{"compound": "FeBa2OF6", "space_group": "P-1", "method": "ML-r²SCAN+U and HSE06", "strongest infrared line wavenumber [1/cm]": 476}
{"compound": "AlCuGeTe4", "space_group": "I-4", "method": "ML-r²SCAN+rVV10 and r²SCAN", "Fröhlich coupling constant α for electrons": 0.163}